Estimated by a model fitted to DFT

HfO2 in Pca21, Lu_Hf substitutional defect paired with one Re atom in place of a host Hf atom at nearest-neighbour distance
functional: ML-estimated HSE06
energy gain upon Lu_Hf(-1) + Re_Hf(+3) → Lu_Hf–Re_Hf(+2): 0.59 eV